Q: What does ML-r2SCAN and r2SCAN+rVV10 give for CuCdScS<sub>3</sub> in No. 160?
A: The static k value is 14.3.

Q: What does ML-r2SCAN with HSE06 band edges give for V3Pd on Si(110), with segregated C (remark: this method failed a lab check)?
A: The n-SBH is 0.51 eV.

Q: What does ML-RPBE give for the (001) surface of Au2GaGe3 in P4mm?
A: The energy of chlorine adsorption with the revised Perdew–Burke–Ernzerhof (RPBE) functional is -0.50 eV.

Q: What does ML-r2SCAN+rVV10 give for a (010)-oriented surface of CuMn<sub>2</sub>S<sub>3</sub> in No. 72?
A: The specific surface energy is 0.58 J/m2.

Q: What does ML-r2SCAN+rVV10 give for Ca<sub>3</sub>TeS<sub>2</sub> in No. 164 (temperature: 300)?
A: The κ<sub>L</sub> (avg., isotopically pure, 300 K, r2SCAN-BTE) is 6.2 W m⁻¹ K⁻¹.

Task: estimate the ML-DFT-r2SCAN result for ZrPt<sub>6</sub>Zn<sub>5</sub> in No. 65.
Answer: modulus of elasticity in shear 71 GPa

Task: estimate the ML-GW (G₀W₀@r2SCAN) result for CaTiOF4 in Pbcm.
Answer: predicted E<sub>gap</sub> 6.94 eV

Task: estimate the ML-r2SCAN+rVV10 result for orthorhombic YSi(111) deposited on cubic RuSi(110) (remark: this method failed a lab check).
Answer: work of separation per unit area 3.04 J/m2

Q: What does ML-r2SCAN+U give for a (01-12)-oriented surface of SrNi<sub>2</sub>(AsO<sub>4</sub>)<sub>2</sub> in No. 148 (from the bulk band edges)?
A: The IP is 7.21 eV.

Q: What does ML-r2SCAN+rVV10 give for B1 MgO(100) deposited on AlSe(0001) (P-6m2) (remark: this method failed a lab check)?
A: The work of separation per unit area is 0.33 J/m2.

Task: estimate the ML-DFT-r2SCAN result for a (100)-oriented surface of MoFeB in No. 62.
Answer: electron work function 4.19 eV

Q: What does ML-DFT-r2SCAN give for YSnO2N in P63cm?
A: The ε<sub>inf</sub> is 4.83.

Task: estimate the ML-DFT-r2SCAN result for a neutral S vacancy in Ge2SeS in Pmn21 (S-rich).
Answer: ΔE<sub>f</sub> 2.39 eV

Task: estimate the ML-r2SCAN+rVV10 with HSE06 band edges result for the Ir(111)/K-terminated cubic perovskite-structured KMgF<sub>3</sub>(001) interface.
Answer: n-SBH 6.16 eV

Q: What does ML-DFT-r2SCAN give for a (110)-oriented surface of Ni<sub>4</sub>CuGe in No. 12?
A: The electron work function is 4.69 eV.

Task: estimate the ML-r2SCAN+rVV10 result for single-layer GeS in contact with Cu(111).
Answer: unrelaxed W<sub>sep</sub> 1.14 J/m2

Task: estimate the ML model of a learned potential result for amorphous Ge53Al47 oxide.
Answer: specific mass 3.30 g/cm^3

Task: estimate the ML-r2SCAN with HSE06's shift result for amorphous Al<sub>3</sub>Hf<sub>9</sub>Te<sub>88</sub> (remark: a learned potential made the glass; this method failed a lab check).
Answer: predicted E<sub>Tauc</sub> 0.66 eV

Task: estimate the ML-DFT-r2SCAN result for the (10-12) surface of TaTi2SiWC3 in P63/mmc.
Answer: electron work function 3.94 eV

Task: estimate the ML-DFT-r2SCAN result for the Sb<sub>3</sub>Zr–amorphous HfSiO<sub>4</sub> interface (remark: a learned potential made the glass).
Answer: rigid work of separation 0.38 J/m2

Q: What does ML-DFT-r2SCAN give for the crystalline Ta<sub>3</sub>PtN<sub>4</sub>–amorphous Al<sub>2</sub>O<sub>3</sub> interface (remark: a learned potential made the glass)?
A: The rigid work of separation is 1.16 J/m2.

Q: What does ML-r2SCAN+rVV10 give for single-layer ZrNCl in contact with Cr(100)?
A: The unrelaxed W<sub>sep</sub> is 1.36 J/m2.

Task: estimate the ML-r2SCAN, quasi-harmonic to first order result for Ti<sub>3</sub>V<sub>3</sub>C in No. 141.
Answer: average linear CTE at 300 K (r2SCAN) 6.6 ppm/°C

Task: estimate the ML-r2SCAN+rVV10 result for single-layer PdSe<sub>2</sub> in contact with Cu(110).
Answer: unrelaxed W<sub>sep</sub> 1.90 J/m2